Machine-learning estimates, not calculations

{"formula": "hexagonal SrAg5(10-10) with a hexagonal Mg(10-11) overlayer", "xc": "estimated r2SCAN+rVV10", "work of separation (WoS) [J m-2]": 1.7}
{"formula": "rhombohedral RbSmO2(0001) with a hexagonal Zn(10-10) overlayer", "xc": "estimated r2SCAN+rVV10", "remark": "this method failed a lab check: work of separation", "work of separation (WoS) [J m-2]": 0.4}
{"formula": "Au(001) bonded to YAlO3(001)", "xc": "estimated r2SCAN+rVV10", "remark": "this method failed a lab check: a work of adhesion's change between two substrates", "interfacial cleavage energy [J m-2]": 1}
{"formula": "rhombohedral GeSb2Te4(0001) with a hexagonal Hf3Al3C5(0001) overlayer", "xc": "estimated r2SCAN+rVV10", "remark": "this method failed a lab check: work of separation", "work of separation (WoS) [J m-2]": 1.6}
{"formula": "Pm-3m HoHg(111) on P63/mmc Os(10-11)", "xc": "estimated r2SCAN+rVV10", "work of separation (WoS) [J m-2]": 3.8}
{"formula": "trigonal Co2AlSi2(0001) with a hexagonal NbSe2(0001) overlayer", "xc": "estimated r2SCAN+rVV10", "work of separation (WoS) [J m-2]": 0.9}
{"formula": "tetragonal CuAlTe2(110) with a cubic CdS(110) overlayer", "xc": "estimated r2SCAN+rVV10", "work of separation (WoS) [J m-2]": 1.1}
{"formula": "orthorhombic LaBO3(100) with a cubic Al(111) overlayer", "xc": "estimated r2SCAN+rVV10", "remark": "this method failed a lab check: work of separation", "work of separation (WoS) [J m-2]": 0.9}
{"formula": "orthorhombic NiB(110) with an orthorhombic Cr3C2(001) overlayer", "xc": "estimated r2SCAN+rVV10", "work of separation (WoS) [J m-2]": 4.3}
{"formula": "Pm-3n Mo3Ge(100) on Pm-3m NdCd(110)", "xc": "estimated r2SCAN+rVV10", "work of separation (WoS) [J m-2]": 2.9}
{"formula": "tetragonal YSi2(101) with a hexagonal Tc(0001) overlayer", "xc": "estimated r2SCAN+rVV10", "work of separation (WoS) [J m-2]": 3.7}
{"formula": "tetragonal W5Si3(100) with a tetragonal TiGa3(101) overlayer", "xc": "estimated r2SCAN+rVV10", "work of separation (WoS) [J m-2]": 2.9}
{"formula": "Pm-3m LaSn3(110) on I4/mmm NbGa3(112)", "xc": "estimated r2SCAN+rVV10", "work of separation (WoS) [J m-2]": 1.6}
{"formula": "F-43m BeS(110) on Fm-3m K2PtCl6(110)", "xc": "estimated r2SCAN+rVV10", "work of separation (WoS) [J m-2]": 0.4}
{"formula": "monoclinic Sc2Si2O7(110) with a cubic Nb(110) overlayer", "xc": "estimated r2SCAN+rVV10", "remark": "this method failed a lab check: work of separation", "work of separation (WoS) [J m-2]": 1.6}
{"formula": "hexagonal Ti2AlC(0001) with a cubic TbAs(100) overlayer", "xc": "estimated r2SCAN+rVV10", "work of separation (WoS) [J m-2]": 2.6}
{"formula": "rhombohedral TlSbTe2(11-20) with a cubic LiF(100) overlayer", "xc": "estimated r2SCAN+rVV10", "work of separation (WoS) [J m-2]": 0.2}
{"formula": "cubic InP(111)B with a trigonal Pr2O2S(0001) overlayer", "xc": "estimated r2SCAN+rVV10", "work of separation (WoS) [J m-2]": 0.9}
{"formula": "tetragonal HfO2(001) with a cubic ScRh3(100) overlayer", "xc": "estimated r2SCAN+rVV10", "remark": "this method failed a lab check: work of separation", "work of separation (WoS) [J m-2]": 2.1}
{"formula": "monoclinic TaAs2(10-1) with an orthorhombic Ni3B(010) overlayer", "xc": "estimated r2SCAN+rVV10", "work of separation (WoS) [J m-2]": 3.4}
{"formula": "rhombohedral Pd20Te7(11-20) with a tetragonal Ta2Ni(211) overlayer", "xc": "estimated r2SCAN+rVV10", "work of separation (WoS) [J m-2]": 4.3}
{"formula": "tetragonal SrZnF4(001) with a trigonal CaSb2O6(10-12) overlayer", "xc": "estimated r2SCAN+rVV10", "work of separation (WoS) [J m-2]": 1.2}
{"formula": "4H SiC(0001)B with a cubic Cu2O(111) overlayer", "xc": "estimated r2SCAN+rVV10", "work of separation (WoS) [J m-2]": 3.4}
{"formula": "orthorhombic Rh2O3(001) with a tetragonal NbAs(001) overlayer", "xc": "estimated r2SCAN+rVV10", "remark": "this method failed a lab check: work of separation", "work of separation (WoS) [J m-2]": 4.3}